Machine-learning estimates for known or invented materials (not calculations).

ML-r2SCAN gives the magnesium zinc sulfide Mg26ZnS27 (F-43m) a mean lattice thermal conductivity with one isotope of each element at 300 K by the Boltzmann equation in r2SCAN of 18.3 W/(m K).
ML-r2SCAN+rVV10 predicts that the (101) surface plane of calcium yttrium bismuth telluride CaYBiTe4 (P2/m) has an ionization potential of 5.23 eV.
ML-r2SCAN+rVV10 predicts that hafnium titanium lanthanum oxide glass (Hf0.57Ti0.38La0.05O1.975) (remark: a learned potential made the glass) has a density of 7.33 g/cm³.
ML-r2SCAN gives Ba2Au3In4Ga (P-4m2) a predicted band gap of 0.00 eV.
ML-r2SCAN gives Sc2Mn3Cr4MoRh4 (P-4) a formation energy of -0.27 eV per atom.
ML-r2SCAN+rVV10 predicts that a tetragonal germanium dioxide (100)/tetragonal copper indium diselenide (103) stack (remark: this method failed a lab check) has a work of separation of 0.50 J/m².
ML-r2SCAN predicts that Ge-Sb-Te-Se glass (34 at.% Sb, 18 at.% Te and 13 at.% Se, balance Ge) (remark: a learned potential made the glass) has a static dielectric constant of 34.1.
ML-r2SCAN+rVV10 with HSE06 band edges gives P63/mmc Ti2AlC(0001) on P-43m Cu3NbSe4(110) (remark: this method failed a lab check) an electron barrier of 0.58 eV.
ML-r2SCAN+rVV10 predicts that S-Sb-Se-As glass (20 at.% Sb, 13 at.% Se and 9 at.% As, balance S) (remark: a learned potential made the glass) has a formation energy of -0.06 eV/atom.
ML-r2SCAN on a learned potential's paths predicts that migration of the N vacancy in hafnium tantalum nitride Hf2TaN3 (P63/mmc) (path: the easiest) has a migration barrier of 3.53 eV.
ML-r2SCAN predicts that the lithium barium yttrium telluride LiBaYTe3 (P1) has a bulk modulus of 32.8 GPa.
ML-r2SCAN+rVV10 gives the (0001) surface plane of zinc indium selenide ZnIn2Se4 (R3m) an ionization potential of 5.24 eV.
ML-r2SCAN predicts that amorphous SiO2/HfO2 with a mixed-oxide dipole layer (50% Ag, 50% Ta) (remark: a learned potential made the glass; this method failed a lab check; the HfO2 is largely crystalline) has a threshold shift of -0.670 V.
ML-r2SCAN gives SrZr3SnSe5 (P2/m) a predicted band gap of 0.00 eV.
ML-r2SCAN+rVV10 predicts that Sn(100) on Mo2C(101) (ζ-Fe2N structure) (remark: this method failed a lab check) has a work of separation of 2.52 J/m².
ML-r2SCAN predicts that Y23Mg4Ni7 intermetallic (P63/mcm) has a formation energy of -0.18 eV per atom.
ML-r2SCAN+rVV10 gives a film of CuPd(110) on yttrium phosphate (100) (remark: this method failed a lab check) a work of separation of 0.85 J/m².
ML-r2SCAN predicts that the zinc niobium selenide ZnNbSe2 (P63/mmc) has a shear modulus of 30.6 GPa.
ML-r2SCAN with HSE06 band edges predicts that a TiRh3/AlGaAs2(001) stack (remark: this method failed a lab check) has an electron barrier of 0.88 eV.
ML-DD-r2SCANH with spin-orbit coupling predicts that CsGdLuO4Rb (Pmma) has a predicted band gap of 5.41 eV.
ML-r2SCAN gives the cesium bismuth zirconium selenide CsBiZr2Se6 (R-3) a bulk modulus of 18.6 GPa.
ML-r2SCAN predicts that non-crystalline Al-Ni-W (35 at.% Ni and 22 at.% W, balance Al) (remark: a learned potential made the glass; the modulus is about 15% above a fully relaxed glass's) has a Young's modulus of 156 GPa.
ML-r2SCAN predicts that the tantalum cobalt gallium arsenide Ta2Co2GaAs (I-42d) has an electronic permittivity by r2SCAN of 19.2.
ML-r2SCAN predicts that a neutral N vacancy in InMo2V2N3 (P63/mmc) (N-rich) has a formation energy of 1.62 eV.
ML-r2SCAN+rVV10 gives As2Pd3S6 (P-3m1) (for T = 300 K) an isotopically pure lattice thermal conductivity of 3.9 W/(m K).
ML-r2SCAN gives Ge2HfO7Pb (C2) a hole mass of 2.21 m_e.
ML-r2SCAN gives AsK3Se4 (010) (Pnma) an ionization potential of 4.19 eV.
ML-HSE06+SOC gives the interface of In0.25Al0.375Ga0.375Sb with Cd0.9375Mg0.0625S0.0625Se0.9375 on a (001) GaSb substrate (remark: this method failed a lab check) a hole barrier from the first layer into the second of 1.47 eV.
ML-r2SCAN predicts that a dilute Cr solute in Ru (P63/mmc) has a heat of solution from its element of 0.19 eV.
ML-r2SCAN+D3 gives amorphous Ge22As10Se68 (remark: a learned potential made the glass) a predicted gap without tail states of 1.78 eV.
ML-r2SCAN predicts that LaB12 (Fm-3m) has a resistivity at 300 K of 8.8 μΩ cm.
ML-HSE06 gives GeO6Sr3 (Imm2) a predicted band gap of 4.49 eV.